Machine-learning estimates, not calculations

Within estimated r²SCAN+rVV10, a tetragonal V₃B₂ (100)/orthorhombic Sb₂Se₃ (100) stack (remark: this method failed a lab check: work of separation) is found to have a separation work of 2.74 J/m². Within estimated r²SCAN+rVV10, R-3m PdCoO2(01-12) on Pnma Ni3B(010) is found to have a separation work of 2.97 J/m². Within estimated r²SCAN+rVV10, a CsCl-type ThTe (110)/hexagonal Mg (0001) stack is found to have a separation work of 1.15 J/m². I4/mmm Bi2O2Se(101) on R-3m Ca2PI(0001) was studied in estimated r²SCAN+rVV10, where its separation work equals 0.2 J/m². a hexagonal WC (101̄0)/tetragonal FePt (001) stack was studied in estimated r²SCAN+rVV10, where its separation work equals 4.95 J/m². Pnma Pd3B(110) on Fm-3m Rh(100) was studied in estimated r²SCAN+rVV10, where its separation work equals 4.28 J/m². an antifluorite Ir₂P (100)/cubic NbRuSb (100) stack was studied in estimated r²SCAN+rVV10 (remark: this method failed a lab check: work of separation), where its separation work equals 4.15 J/m². an ε-ZnO₂H₂ (010)/orthorhombic BaBr₂ (001) stack was studied in estimated r²SCAN+rVV10, where its separation work equals 0.95 J/m². Within estimated r²SCAN+rVV10, a hexagonal SrAg₅ (112̄1)/hexagonal ZnO (101̄0) stack (remark: this method failed a lab check: work of separation) is found to have a separation work of 1.48 J/m². Within estimated r²SCAN+rVV10, a monoclinic LuTaO₄ (010)/monoclinic Zn₃Mo₂O₉ (001) stack is found to have a separation work of 1.29 J/m². Within estimated r²SCAN+rVV10, an orthorhombic Y₄C₅ (100)/orthorhombic CaH₂ (001) stack (remark: this method failed a lab check: work of separation) is found to have a separation work of 1.35 J/m². Within estimated r²SCAN+rVV10, an orthorhombic IrSi (010)/hexagonal V₂AlC (0001) stack is found to have a separation work of 4.96 J/m². Within estimated r²SCAN+rVV10, Ru (0001) in contact with LaInO₃ (010) (remark: this method failed a lab check: a work of adhesion's change between two substrates) is found to have an ideal work of separation (W_sep) of 2.35 J/m². a hexagonal Zr₅Ge₃ (101̄0)/hexagonal LaCu₂ (101̄1) stack was studied in estimated r²SCAN+rVV10, where its separation work equals 2.67 J/m². Au (111) in contact with N-ended Ta₂N (0001) was studied in estimated r²SCAN+rVV10 (remark: this method has passed no lab check, and failed one on pairs that react), where its ideal work of separation (W_sep) equals 1.33 J/m². Within estimated r²SCAN+rVV10, Pnma Cr3C(001) on P63mc ZnO(10-10) (remark: this method failed a lab check: work of separation) is found to have a separation work of 3.33 J/m².